Neither calculated nor measured, every value below is a machine-learned model's estimate of what the named method would find. Some random noise has been added.

For the minimum segregation energy (interface minus semiconductor interior, at the most favourable site) for one carbon atom in an interstitial position placed at the LaGa2 (relaxed from COD 8101139)-on-Si (100) interface (remark: an idealized interface), the estimated r2SCAN value is -1.8 eV.
Estimated r2SCAN predicts the segregation energy per dopant atom for nitrogen occupying one Ge site at the Ge (111) face beneath a layer of ScGe (CrB type) (remark: an idealized interface) to be -3.1 eV.
The segregation energy (energy change on moving the dopant from inside the semiconductor to its most stable interface site) for the arsenic-on-Si substitution sitting between the Ni2Si (Co2Si type) film and the SiGe (100) surface (remark: an idealized interface), according to estimated r2SCAN, is about -0.9 eV.
Result for indium on a host lattice site where Tl meets Ge (110) (remark: an idealized interface), estimated r2SCAN level, interface segregation energy: about -0.9 eV.
For an interstitial nickel atom at the plane of contact between Ni3Ge and Si (111) (remark: an idealized interface), estimated r2SCAN gives the segregation energy as -1.20 eV.
The segregation energy per atom (most stable interface position minus a position inside the semiconductor) that estimated r2SCAN assigns to the Ag_i defect at the Ge (100) face beneath a layer of amorphous SiO2 (remark: an idealized interface; a learned potential made the glass) is -1.5 eV.
Evaluating the segregation energy (negative when the best interface site is more stable than a site inside the semiconductor) for one chromium atom in an interstitial position at the interface of Si (100) with an overlayer of Os (remark: an idealized interface) with estimated r2SCAN gives about -1.73 eV.
Density functional theory with estimated r2SCAN puts the best-site segregation energy (interface minus semiconductor interior) for a single magnesium atom replacing Si at the interface between CoSi and Si (111) (remark: an idealized interface) at -3.0 eV.
[estimated r2SCAN] The segregation energy (final minus initial energy as the dopant leaves the semiconductor interior for the best interface site) for an interface between Na and Si (100) containing the scandium interstitial (remark: an idealized interface) is -2.0 eV.
The short answer is that the estimated r2SCAN interface segregation energy for the manganese interstitial at the interface between Pd3Sn and SiGe (100) (remark: an idealized interface) is about -1.8 eV.
We consider an interstitial iron atom at the interface of Si (111) with an overlayer of YTe (remark: an idealized interface), for which the estimated r2SCAN interfacial segregation energy (energy at the preferred interface site, taking the semiconductor interior as zero) is -0.7 eV.
Property: energy of segregation (dopant at the optimal interface site minus dopant in the semiconductor); system: a single zinc interstitial at the GdSi2/Ge (100) interface (remark: an idealized interface); estimated r2SCAN value: -2.1 eV.
